SnHfO4 [P-42_1m]
functional: ML-r2SCAN
estimated min. direct gap: 3.27 eV